Machine-learning estimates, not calculations

| compound | symmetry | system | functional | remark | result |
|---|---|---|---|---|---|
| zinc-blende InP | F-43m | vacancy of In next to interstitial Co | surrogate HSE06 | shallow levels aren't counted | (0/2+) thermodynamic transition level below the conduction band edge 1.33 eV |
| sapphire (aluminium oxide) | - | indium at the aluminum position paired with tin at the aluminum position | ML-predicted HSE06 | - | E$_b$ (positive if bound) for (In$_{\mathrm{Al}}$–Sn$_{\mathrm{Al}}$)[-] formed from In$_{\mathrm{Al}}$[0] + Sn$_{\mathrm{Al}}$[-] 0.24 eV |
| dicopper oxide | Pn$\bar{3}$m, cubic | tellurium at the oxygen position paired with an interstitial carbon atom | estimated HSE06 | - | E$_b$ (positive if bound) for (Te$_{\mathrm{O}}$–C$_{\mathrm{i}}$)[2+] formed from Te$_{\mathrm{O}}$[0] + C$_{\mathrm{i}}$[2+] 0.68 eV |
| monoclinic hafnium dioxide | P2$_1$/c, monoclinic | beryllium at the hafnium position paired with tungsten at the hafnium position | estimated HSE06 | - | E$_b$ (positive if bound) for E$_F$ at midgap 1.37 eV |
| A-lanthanum(III) oxide | - | aluminum at the lanthanum position paired with zinc at the lanthanum position | ML-estimated HSE06 | - | E$_b$ (positive if bound) for neutral pair from neutral constituents 0.33 eV |
| 4H-SiC | P63mc | Cl on C's site next to Ti on Si's site | ML-predicted HSE06 | - | E$_b$ (positive if bound) for E$_F$ at the VBM 0.95 eV |
| monoclinic zirconium oxide | P2$_1$/c, monoclinic | iron diffusing interstitially, doubly positive | ML-estimated r2SCAN | - | migration barrier 3.29 eV |
| hexagonal germanium oxide | - | sulfur at the oxygen position paired with an interstitial cobalt atom | ML-predicted HSE06 | - | E$_b$ (positive if bound) for (S$_{\mathrm{O}}$–Co$_{\mathrm{i}}$)[3+] formed from S$_{\mathrm{O}}$[+] + Co$_{\mathrm{i}}$[2+] -0.81 eV |